Task: estimate the ML-r2SCAN result for the (203) surface of HfZr2Sb3 (Pnma).
Answer: workfunction 4.13 eV

Task: estimate the ML-r2SCAN result for the (11-21) facet of magnesium zirconium indium nitride (MgZr4InN2) (#187).
Answer: workfunction 3.64 eV